Machine-learning estimates, not calculations

formula & functional & remark & result \\
\hline
cubic YB6 (110)/cubic Cu (110) & surrogate r2SCAN+rVV10 & - & work of interfacial separation 2.7 J/m^2 \\
tetragonal CuAu (001)/cubic NbRuSb (100) & surrogate r2SCAN+rVV10 & this method failed a lab check: work of separation & work of interfacial separation 2.9 J/m^2 \\
cubic ZrC (100)/orthorhombic ScGe (111) & surrogate r2SCAN+rVV10 & - & work of interfacial separation 1.9 J/m^2 \\
Fm-3m ScSe(100) on Pnma CoB(210) & surrogate r2SCAN+rVV10 & - & work of interfacial separation 2.4 J/m^2 \\
orthorhombic Nb2B3 (010)/orthorhombic Ni2Si (101) & surrogate r2SCAN+rVV10 & - & work of interfacial separation 4.4 J/m^2 \\
Fm-3m YSb(100) on I4/mcm RbN3(001) & surrogate r2SCAN+rVV10 & this method failed a lab check: work of separation & work of interfacial separation 0.7 J/m^2 \\
orthorhombic Cu3Sn (100)/orthorhombic LaGaO3 (110) & surrogate r2SCAN+rVV10 & this method failed a lab check: work of separation & work of interfacial separation 0.8 J/m^2 \\
cubic TmAu (110)/hexagonal Ti3Al (0001) & surrogate r2SCAN+rVV10 & - & work of interfacial separation 2.9 J/m^2 \\
cubic HfRu (111)/trigonal La2O2Se (01-11) & surrogate r2SCAN+rVV10 & this method failed a lab check: work of separation & work of interfacial separation 1.8 J/m^2 \\
Fm-3m NaCl(110) on F-43m GaP(110) & surrogate r2SCAN+rVV10 & - & work of interfacial separation 0.7 J/m^2 \\
hexagonal WC (11-20)/orthorhombic Ta3S2 (010) & surrogate r2SCAN+rVV10 & - & work of interfacial separation 1.5 J/m^2 \\
hexagonal Zn (10-10)/monoclinic LuNbO4 (110) & surrogate r2SCAN+rVV10 & this method failed a lab check: work of separation & work of interfacial separation 0.8 J/m^2 \\
Ag (001) coating on VC (110) & surrogate r2SCAN+rVV10 & this method has passed no lab check, and failed one on pairs that react & work of separation (WoS) 2.5 J/m^2 \\
Fm-3m Rh2P(111) on Im-3m Fe(100) & surrogate r2SCAN+rVV10 & - & work of interfacial separation 3.2 J/m^2 \\
cubic PtSn2 (111)/cubic PrMg (100) & surrogate r2SCAN+rVV10 & - & work of interfacial separation 2.2 J/m^2 \\
orthorhombic WP2 (010)/trigonal Te (10-10) & surrogate r2SCAN+rVV10 & this method failed a lab check: work of separation & work of interfacial separation 0.3 J/m^2 \\
Fm-3m Co2FeAl(110) on P-6m2 WC(10-11) & surrogate r2SCAN+rVV10 & - & work of interfacial separation 4.2 J/m^2 \\
tetragonal FePd (001)/monoclinic Bi2Se3O10 (110) & surrogate r2SCAN+rVV10 & this method failed a lab check: work of separation & work of interfacial separation 3 J/m^2 \\
CuAu(101) on NbB(010) (CrB structure) & surrogate r2SCAN+rVV10 & this method has passed no lab check, and failed one on pairs that react & work of separation (WoS) 3.5 J/m^2 \\
cubic Cu3NbSe4 (100)/orthorhombic Ca3Ti2O7 (100) & surrogate r2SCAN+rVV10 & - & work of interfacial separation 1 J/m^2 \\
cubic AlSb (100)/cubic FeSi (100) & surrogate r2SCAN+rVV10 & - & work of interfacial separation 2.2 J/m^2 \\
P42/mnm V8N(100) on F-43m InP(110) & surrogate r2SCAN+rVV10 & this method failed a lab check: work of separation & work of interfacial separation 3.3 J/m^2 \\
hexagonal Zr5Si3 (10-10)/orthorhombic Ge2ON2 (110) & surrogate r2SCAN+rVV10 & this method failed a lab check: work of separation & work of interfacial separation 3.3 J/m^2 \\
Pnma MoGe2(001) on C2/c BiVO4(010) & surrogate r2SCAN+rVV10 & this method failed a lab check: work of separation & work of interfacial separation 1.3 J/m^2 \\